Within ML-RPBE, the (210) surface of Nb-Co-Al compound NbCoAl (#91) is found to have a RPBE-calculated adsorption energy E_ads for CH3 of 0.15 eV. The (110) surface of Ca2YZn (P4mm) was studied in ML-RPBE, where its H adsorption energy (RPBE) equals -0.73 eV. The (10-12) surface of Sc-Au compound ScAu (#143) was studied in an ML model of the study of adsorption in HSE06 (starting from r2SCAN's structures), where its S adsorption energy (HSE06) equals -2.98 eV. Within ML-r²SCAN, the (0001) surface of molybdenum ditelluride (#164) is found to have an adsorption energy E_ads of O at the r2SCAN level of 2.00 eV. Within ML-RPBE, the (110) surface of scandium telluride Sc5Te4 (#87) is found to have a N adsorption energy (RPBE) of -2.00 eV. The (231) surface of ytterbium cobalt carbide YbCoC2 (#38) was studied in an ML model of the study of adsorption in HSE06+D4 (starting from r2SCAN's structures), where its E_ads of NH3 (HSE06+D4) equals -1.47 eV. The (110) surface of niobium hafnium antimonide NbHfSb (#216) was studied in an ML model of the study of adsorption in HSE06+D4 (starting from r2SCAN's structures), where its adsorption energy of oxygen from HSE06 with the D4 dispersion correction equals -2.90 eV. Within ML-r²SCAN, the (001) surface of Sc8Si2B3 (#59) is found to have an adsorption energy E_ads of N at the r2SCAN level of -3.14 eV. The (110) surface of Sc-Rh-Pd compound Sc2RhPd (#225) was studied in ML-RPBE, where its RPBE-calculated adsorption energy E_ads for OOH equals 2.02 eV. The (0001) surface of Ba-Zn-Al compound BaZn3Al2 (#194) was studied in an ML model of the study of adsorption in HSE06+D4 (starting from r2SCAN's structures), where its E_ads of CO (HSE06+D4) equals -0.99 eV. Within ML-RPBE, the (11-2) surface of Be2GeSi5As4 (#8) is found to have a RPBE-calculated adsorption energy E_ads for CO of -0.69 eV. Within ML-r²SCAN, the (001) surface of palladium gallium antimonide Pd4GaSb (#62) is found to have an adsorption energy E_ads of O at the r2SCAN level of 1.35 eV. Within an ML model of the study of adsorption in HSE06+D4 (starting from r2SCAN's structures), the (107) surface of YCr2CP2 (#123) is found to have an adsorption energy of oxygen from HSE06 with the D4 dispersion correction of -1.26 eV. Within ML-r²SCAN, the (10-12) surface of Pb2Sc5Hf2N6 (P63/mmc) is found to have an adsorption energy of CO calculated with the r²SCAN functional of -1.95 eV. Within ML-RPBE, the (001) surface of Ni-Sn-Zn compound NiSnZn (#129) is found to have a H adsorption energy (RPBE) of 0.28 eV. The (10-12) surface of chromium gold carbide Cr2Au3C4 (#194) was studied in ML-RPBE, where its H adsorption energy (RPBE) equals -0.54 eV.